Within ML-r2SCAN with HSE06 band edges, Ni2B on diamond(001) (remark: this method failed a lab check) is found to have a Schottky barrier to the conduction band of 4.52 eV.
AlGaN2(000-1) covered by Pt5Ga3 was studied in ML-r2SCAN with HSE06 band edges (remark: this method failed a lab check), where its Schottky barrier to the conduction band equals 2.26 eV.
BAs(001) covered by Ca5Ge3 was studied in ML-r2SCAN with HSE06 band edges (remark: this method failed a lab check), where its Schottky barrier to the conduction band equals 1.30 eV.
Within ML-r2SCAN with HSE06 band edges, AlGaSb2(110) covered by MgB2 (remark: this method failed a lab check) is found to have a Schottky barrier to the conduction band of 0.40 eV.
Within ML-r2SCAN with HSE06 band edges, Ga2AsP(110) covered by Ta2C (remark: this method failed a lab check) is found to have a Schottky barrier to the conduction band of 0.77 eV.
Within ML-r2SCAN with HSE06 band edges, InP(001) covered by IrGa (remark: this method failed a lab check) is found to have a Schottky barrier to the conduction band of 0.35 eV.
Within ML-r2SCAN with HSE06 band edges, Pd5B2 on Si(111), with segregated B (remark: this method failed a lab check) is found to have a Schottky barrier to the conduction band of 0.76 eV.
InGaP2(001) covered by TiGa3 was studied in ML-r2SCAN with HSE06 band edges (remark: this method failed a lab check), where its Schottky barrier to the conduction band equals 0.76 eV.
ZrNi on c-BN(001) was studied in ML-r2SCAN with HSE06 band edges (remark: this method failed a lab check), where its Schottky barrier to the conduction band equals 3.44 eV.
Within ML-r2SCAN with HSE06 band edges, CdS(0001) covered by RhGe (remark: this method failed a lab check) is found to have a Schottky barrier to the conduction band of 0.33 eV.
Ti3Pt on InGaP2(001) was studied in ML-r2SCAN with HSE06 band edges (remark: this method failed a lab check), where its Schottky barrier to the conduction band equals 0.74 eV.
Ge(110) covered by MoNi3 was studied in ML-r2SCAN with HSE06 band edges (remark: this method failed a lab check), where its Schottky barrier to the conduction band equals 0.54 eV.
Within ML-r2SCAN with HSE06 band edges, ZnO(0001) covered by CaSi2 (remark: this method failed a lab check) is found to have a Schottky barrier to the conduction band of -0.70 eV.
3C-SiC(110) covered by PtSn was studied in ML-r2SCAN with HSE06 band edges (remark: this method failed a lab check), where its Schottky barrier to the conduction band equals 0.71 eV.
AlN(10-10) covered by TaGe2 was studied in ML-r2SCAN with HSE06 band edges (remark: this method failed a lab check), where its Schottky barrier to the conduction band equals 2.36 eV.
Within ML-r2SCAN with HSE06 band edges, InP(110) covered by Pd2Ge (remark: this method failed a lab check) is found to have a Schottky barrier to the conduction band of 0.37 eV.